Estimated by a model fitted to DFT

* cubic LaRu₂ (100) covered by hexagonal YCu₅ (10-10): surrogate r2SCAN+rVV10 work of separation 2.9 J/m²
* cubic CaS (100) covered by hexagonal InGaO₃ (0001): surrogate r2SCAN+rVV10 work of separation 0.7 J/m²
* orthorhombic antiperovskite Sr₃SiO (001) covered by hexagonal Pd₂Ge (10-10): surrogate r2SCAN+rVV10 (remark: this method failed a lab check: work of separation) work of separation 1.8 J/m²
* cubic InP (100) covered by tetragonal Cu₂HgSiTe₄ (001): surrogate r2SCAN+rVV10 work of separation 1.4 J/m²
* trigonal Pd₃P₂S₈ (0001) covered by cubic V₃Sn (111): surrogate r2SCAN+rVV10 (remark: this method failed a lab check: work of separation) work of separation 3.1 J/m²
* hexagonal SrAg₅ (11-21) covered by orthorhombic Cu₃Sn (100): surrogate r2SCAN+rVV10 work of separation 2 J/m²
* cubic TiW (110) [bcc (110)] covered by bcc Cr (110): surrogate r2SCAN+rVV10 work of separation 4.3 J/m²
* orthorhombic PtSi (011) covered by orthorhombic IrGe (001): surrogate r2SCAN+rVV10 work of separation 3.4 J/m²
* orthorhombic PdSi (011) covered by tetragonal TaO₂ (110): surrogate r2SCAN+rVV10 work of separation 1.7 J/m²
* trigonal Li₂CeP₂ (0001) covered by fcc Pt (111): surrogate r2SCAN+rVV10 (remark: this method failed a lab check: work of separation) work of separation 2 J/m²
* cubic CaSe (100) covered by PbFCl-type LaSF (101): surrogate r2SCAN+rVV10 work of separation 1 J/m²
* Pm-3m Ti3InN(110) on P21/m HfS3(001): surrogate r2SCAN+rVV10 (remark: this method failed a lab check: work of separation) work of separation 3.8 J/m²
* cubic Li₂S (110) covered by double perovskite Ca₃WO₆ (010): surrogate r2SCAN+rVV10 work of separation 1.2 J/m²
* P213 RuGe(100) on Pn-3m SiC2N4(100): surrogate r2SCAN+rVV10 work of separation 1.2 J/m²
* P6/mmm TaB2(10-11) on P-6m2 WC(10-10): surrogate r2SCAN+rVV10 work of separation 3.6 J/m²
* P21/m ZrTe3(001) on Pm-3m Ti3AlC(100): surrogate r2SCAN+rVV10 work of separation 1.6 J/m²